Surrogate-model predictions

I41/amd WB(001) on P3121 Te(10-10); ML-r²SCAN+rVV10 (remark: this method failed a lab check: work of separation); W_sep: 1.5 J m⁻²
BaI2(001) with a Nb2C(100) overlayer; ML-r²SCAN+rVV10 (remark: this method failed a lab check: work of separation); W_sep: 1 J m⁻²
R-3m B13C2(01-12) on P41212 SiO2(101); ML-r²SCAN+rVV10 (remark: this method failed a lab check: work of separation); W_sep: 2.8 J m⁻²
Zr(0001) on VC(110) (rock salt structure); ML-r²SCAN+rVV10 (remark: this method has passed no lab check, and failed one on pairs that react); W_sep: 5.7 J m⁻²
Pm-3n Nb3Te(100) on Pm-3m FeRh(100); ML-r²SCAN+rVV10; W_sep: 4 J m⁻²
Pm-3n W(100) on C2/m Nb2Se(001); ML-r²SCAN+rVV10; W_sep: 2.8 J m⁻²
MgTe2O5(010) with a Mo2C(101) overlayer; ML-r²SCAN+rVV10 (remark: this method failed a lab check: work of separation); W_sep: 2.2 J m⁻²
P63/mmc Ti2AlN(10-10) on P42/mnm Ti2N(110); ML-r²SCAN+rVV10; W_sep: 3.1 J m⁻²
Cs2Se3(110) with a ZnO(10-10) overlayer; ML-r²SCAN+rVV10; W_sep: 0.6 J m⁻²
Pm-3m NbO(100) on Fm-3m BaO(100); ML-r²SCAN+rVV10 (remark: this method failed a lab check: work of separation); W_sep: 1.5 J m⁻²
CuInTe2(001) with a Sc3InN(100) overlayer; ML-r²SCAN+rVV10 (remark: this method failed a lab check: work of separation); W_sep: 2.2 J m⁻²
AgGaSe2(110) with a Nb3B2(111) overlayer; ML-r²SCAN+rVV10 (remark: this method failed a lab check: work of separation); W_sep: 2.8 J m⁻²